Machine-learning estimates, not calculations

formula; functional; remark; result
hexagonal MgB₂ (0001) on rhombohedral RbSmS₂ (0001); ML-predicted r²SCAN+rVV10; this method failed a lab check: work of separation; separation work 0.55 J/m^2
rhombohedral LiPb (11-20) on orthorhombic GaO₂H (100); ML-predicted r²SCAN+rVV10; this method failed a lab check: work of separation; separation work 0.61 J/m^2
orthorhombic SrSnO₃ (010) on orthorhombic Au₂O₃ (110); ML-predicted r²SCAN+rVV10; -; separation work 2.52 J/m^2
bcc Mo (100) on tetragonal Pt₃Ge (112); ML-predicted r²SCAN+rVV10; -; separation work 4.67 J/m^2
trigonal Zr₅Te₆ (11-20) on cubic FeCo (110); ML-predicted r²SCAN+rVV10; -; separation work 2.76 J/m^2
fcc Cu (110) on half-Heusler HoNiSb (110); ML-predicted r²SCAN+rVV10; this method failed a lab check: work of separation; separation work 2.59 J/m^2
CsCl-type TbZn (110) on trigonal SrGeTeO₆ (0001); ML-predicted r²SCAN+rVV10; this method failed a lab check: work of separation; separation work 2.05 J/m^2
Ce (001) bonded to Ga-ended 211 MAX-structured Ti₂GaC (0001); ML-predicted r²SCAN+rVV10; this method has passed no lab check, and failed one on pairs that react; ideal work of separation (W_sep) 2.85 J/m^2